Estimates, from a fitted model

# ML-estimated coefficient of linear thermal expansion [10⁻⁶/K]
In2Al6Mg3K3Sb11, 16
VKHP3O10, 14
Al3Ag2K4As5, 22
Sm4Sb2O11, 8.0
SnTi3O8, 6.9
NbK2AsS6, 28
Sn2Y2Ca2Ge4O17, 5.2
SrBi0.2Mg0.8O3, 13
LaPd0.2Pt1.8, 11
ScSbO4, 4.3
Au19Ir11, 10
InAlO3, 6.6
Pb0.9Cd0.1Te [Fm-3m], 21
Na0.94Ti0.2Ni0.8O2, 14
Zn2FeH6, 22
Sn3TeO6, 9
rhombohedral C6As [R-3m, no. 166], 11
Y3Fe0.6Ga0.4O6, 8
CoY, 11
Mn3SO6, 11
Co3Ti3N4O19, 14
InHgSe2, 17
Mo0.9903Zr0.0097, 5.2
Al7Lu8Se22, 10